Values estimated by a neural network for known or invented materials (not calculations).

ML-DFT-r2SCAN run on Sr2Pt3In5 (Cmc21) finished: solar absorptivity of the opaque material = 36.9 %
ML-DFT-r2SCAN run on tetragonal Fe15Al32 (P4/mmm, no. 123) finished: solar absorptivity of the opaque material = 49.2 %
ML-DFT-r2SCAN run on cubic Y2Au5Sn (F-43m, no. 216) finished: solar absorptivity of the opaque material = 33.9 %
ML-DFT-r2SCAN run on Hf6Zr2Zn3GaAg24 (P4/mbm) finished: solar absorptivity of the opaque material = 38.3 %
ML-DFT-r2SCAN run on cubic Sc11TiIn2Ga4Cu8 (Pm-3m, no. 221) finished: solar absorptivity of the opaque material = 46.2 %
ML-DFT-r2SCAN run on tetragonal Nb5Pt4Ni (P4/mmm, no. 123) finished: solar absorptivity of the opaque material = 34.4 %
ML-DFT-r2SCAN run on tetragonal Ca2Mg5Ga2Al (P4/mbm, no. 127) finished: solar absorptivity of the opaque material = 28.0 %
ML-DFT-r2SCAN run on tetragonal LaY2InFe2 (P4/mmm, no. 123) finished: solar absorptivity of the opaque material = 43.0 %
ML-DFT-r2SCAN run on orthorhombic Sn5ZnY2 (Cmmm, no. 65) finished: solar absorptivity of the opaque material = 27.6 %
ML-DFT-r2SCAN run on Ni3Rh3Ir2 (C2/m) finished: solar absorptivity of the opaque material = 21.5 %
ML-DFT-r2SCAN run on Au3RuPt2 (Cmmm) finished: solar absorptivity of the opaque material = 27.8 %
ML-r2SCAN+rVV10 run on trigonal Sn3SbAs (P312, no. 149) finished: solar absorptivity of the opaque material = 32.0 %
ML-DFT-r2SCAN run on tetragonal Sb5GaBi (P4/mmm, no. 123) finished: solar absorptivity of the opaque material = 21.3 %
ML-DFT-r2SCAN run on tetragonal ZrRh4Zn2Ga (P4/mmm, no. 123) finished: solar absorptivity of the opaque material = 47.1 %
ML-DFT-r2SCAN run on hexagonal CaAu6Ge2 (P6/mmm, no. 191) finished: solar absorptivity of the opaque material = 34.7 %
ML-DFT-r2SCAN run on orthorhombic Sr4P2Pd9Pt3 (Pmn21, no. 31) finished: solar absorptivity of the opaque material = 46.4 %